Rough figures, taken from calculations and perturbed at random.

The approximate PBE0 value of the E_bind for (N_{O}–Sr_{La})′′ from N_{O}′ + Sr_{La}′ (energy cost of separating the pair) for Sr_{La}-N_{O} in rhombohedral AlLaO₃ is about -0.32 eV.
Within the approximate r²SCAN approximation, the energy of the lowest-lying structure found with net charge 0 and pair distance 4.71 Å, referenced to the closest pair for B_{Ge}-As_{Ge} in diamond-cubic Ge takes the value -0.19 eV.
The work of interfacial separation per unit area that approximate r2SCAN+rVV10 assigns to Sc(0001) in contact with LiF(001) (remark: this method failed a lab check: a work of adhesion's change between two substrates) is about 0.50 J m-2.
Turning to V_{S}-Al_{Zn} in cubic SZn, the approximate HSE06 metastable trap depth Ec − Et (0/-) amounts to about 1.2 eV.
For C_{Si}-As_{Si} in diamond cubic Si, the approximate HSE06 E_bind for neutral defects (energy cost of separating the pair) is -0.30 eV.
Approximate r2SCAN with hybrid band edges | a Si channel with a Lu₀.₇Ga₀.₃O₁.₀₉N₀.₂₇ dielectric (remark: a learned potential made the glass; this method failed its lab check) | valence band discontinuity (barrier for holes) | 2.09 eV
What does approximate r²SCAN give for the trap level Et − Ev (-/2-) of the point defect V_{Ge} in diamond-cubic Ge? 0.27 eV.
According to approximate HSE06+SOC, the valence band offset (In₀.₅₆₂₅Al₀.₄₃₇₅As₀.₉₃₇₅Sb₀.₀₆₂₅ relative to In₀.₂₅Al₀.₇₅As₀.₆₂₅Sb₀.₃₇₅) for In0.5625Al0.4375As0.9375Sb0.0625/In0.25Al0.75As0.625Sb0.375 on InP(001) equals about -0.29 eV.
Applied to N_{P}-Cd_{Ga} in zinc-blende GaP, approximate HSE06 gives the E_bind for p-type limit, EF = Ev (energy cost of separating the pair) as about 0.22 eV.
At the approximate HSE06 level, the migration energy (Em) parallel to [0 0 1] for Be migration by the interstitial mechanism in ZrSiO4 (I41/amd, zircon-type, charge +2) is about 0.73 eV.
For interstitial vanadium diffusion in O₄SiZr (I4₁/amd, zircon-type, +2 charge state, unpaired electrons: 3), the migration energy (Em) parallel to [0 0 1] at the approximate HSE06 level of theory is about 0.86 eV.
For a system consisting of a HfRu/GaN(0001̄) Schottky contact (remark: this method failed its lab check), the approximate r2SCAN with HSE06 band edges p-type Schottky barrier is 1.88 eV.
For F on O's site next to a vacancy of O in monoclinic HfO2 (P21/c) (remark: at or just beyond a band edge in HSE06), we find the approximate HSE06 trap depth Ec − Et (2-/3-) to be -0.04 eV.
